Neural-network predictions for known or invented materials (not calculations):

crystal & functional & work of separation without relaxation [J m-2] \\
\hline
TaC (100)/1L GaSe junction & ML-r2SCAN+rVV10 & 0.61 \\